Values estimated by a neural network for materials that may not exist (not first-principles results).

CaGe2 on c-BN(110) | ML-DFT (r2SCAN) | interface energy: 2.91 J/m²
Bi<sub>6</sub>Fe<sub>5</sub>GaO<sub>18</sub> (Cc, monoclinic) | ML-r2SCAN+U | formation energy from the elements: -1.56 eV atom⁻¹
SnRhBaGe (P4/nmm, tetragonal), (101)-oriented surface | ML-DFT (r2SCAN) | work function Φ: 3.61 eV
Na2CeVF8 (C2/m) | ML-r2SCAN+U | formation energy from the elements: -3.54 eV atom⁻¹
Cu<sub>2</sub>SiGeO<sub>6</sub> (C2/c, monoclinic) | ML-hybrid DFT (HSE06) | predicted E<sub>g</sub>: 3.98 eV
ScVO<sub>4</sub> (101) on Nb<sub>3</sub>Te (110) | ML-r2SCAN+rVV10 (remark: this method failed a lab check) | work of interfacial separation: 2.79 J/m²
Pa<sub>2</sub>AgLiS<sub>6</sub> (P1, triclinic) | ML-DFT (r2SCAN) (remark: without LO-TO splitting) | highest Γ-point phonon frequency: 374 1/cm
Ni<sub>3</sub>SrO<sub>4</sub> (Pnma, orthorhombic) | ML-r2SCAN+U | predicted E<sub>g</sub>: 1.77 eV